| Formula | Space group | Functional | Conduction spin splitting coefficient α [eV Å] |
|---|---|---|---|
| Ba2 Ca1 In2 P4 | Cm | ML-r2SCAN + SOC | 0.1122 |
| Bi1 F4 Ga1 O3 Se1 | P$\bar{1}$ | ML-r2SCAN + SOC | 0.0000 |
| C6 Cl4 O1 | P2$_1$/c | ML-r2SCAN + SOC | 0.0000 |
| Y3Ag4AlS8 | C2/m | ML-r2SCAN + SOC | 0.0000 |
| Al1 Au1 S2 | P3m1 | ML-r2SCAN + SOC | 0.1719 |
| Al1 Ga2 O14 P1 Sb2 Sr2 | C2/c | ML-r2SCAN + SOC | 0.0000 |
| Ce1 K2 S4 Zn1 | P2/m | ML-r2SCAN + SOC | 0.0000 |
| Al3 Br2 Cl1 F3 H3 | R$\bar{3}$ | ML-r2SCAN + SOC | 0.0000 |
| Si2CO2 | P1 | ML-r2SCAN + SOC | 0.0384 |
| Mg3 O9 Sc4 | R3 | ML-r2SCAN + SOC | 0.0599 |
| Li3GeSe3 | P21/c | ML-r2SCAN + SOC | 0.0000 |
| Al1 Cd1 F6 Rb1 | Imma | ML-r2SCAN + SOC | 0.0000 |